Predictions of a model fitted to DFT for possibly hypothetical materials (not simulated directly).

| Compound | Symmetry | Case | Method | Remark | Result |
|---|---|---|---|---|---|
| potassium (110) on top of SrVO$_3$ (110) | - | - | ML-r2SCAN+rVV10 | this method failed a lab check | ideal work of separation (W$_{sep}$) 0.9 J/m² |
| GeIrRh$_6$ | No. 123 | - | ML-r²SCAN | - | plasma frequency 5.1 eV |
| SnTl$_3$GeI$_7$ | No. 164 | - | ML-r2SCAN+rVV10 | - | electron band mass 0.3 mₑ |
| a-Ge$_{0.08}$As$_{0.06}$Sb$_{0.16}$Se$_{0.7}$ | - | - | ML-r2SCAN+D3 | a learned potential made the glass | estimated band gap (tail states excluded) 1.4 eV |
| amorphous lithium strontium oxynitride (Sr/(Li+Sr) = 0.37, N/(N+O) = 0.5) | - | - | ML-r²SCAN | a learned potential made the glass | static dielectric constant 13 |
| TiEr$_2$S$_5$ | No. 12 | - | ML-HSE06 | 4f levels left out | estimated band-gap energy 1.6 eV |
| Ag$_7$Ni$_2$Sb (31$\bar{1}$) surface | No. 12 | - | ML-r²SCAN | - | electron work function 4.4 eV |
| a-Ba$_{0.7}$Lu$_{0.3}$O$_{1.15}$ | - | - | ML-r2SCAN with HSE06's shift | a learned potential made the glass; this method failed a lab check | estimated Tauc optical gap 3.8 eV |
| RhSn$_2$ deposited on InGaAs$_2$ (001) | - | - | ML-r²SCAN | - | γ$_{int}$ 0.8 J/m² |
| NaBa3TaSe6 | R-3c | - | ML-r²SCAN | - | electron band mass 0.9 mₑ |
| 1L platinum ditelluride/tungsten (100) interface | - | - | ML-r2SCAN+rVV10 with HSE06 band edges | this method failed a lab check | Schottky barrier Φ$_n$ 1.2 eV |
| silver (110)/Sr$_3$Ti$_2$O$_7$ (001) contact | - | - | ML-r2SCAN+rVV10 with HSE06 band edges | this method failed a lab check | Schottky barrier Φ$_n$ 0.9 eV |
| Bi$_2$OTe$_2$ | No. 129 | calculated at 300 K | ML-r²SCAN | - | κ$_{lat}$ without phonon-isotope scattering 1.5 W/mK |
| Cr$_5$Fe$_7$O$_{18}$ | No. 1 | - | ML-r2SCAN+U | without LO-TO splitting | top zone-centre optical mode 690 cm⁻¹ |
| Ni$_5$MgP$_3$ (113) surface | No. 38 | - | ML-r2SCAN+rVV10 | - | electron work function 4.7 eV |
| C$_{12}$H$_{36}$Br$_8$Hf$_6$O$_2$Pd$_3$ | No. 2 | - | ML-HSE06 | - | estimated band-gap energy 2.9 eV |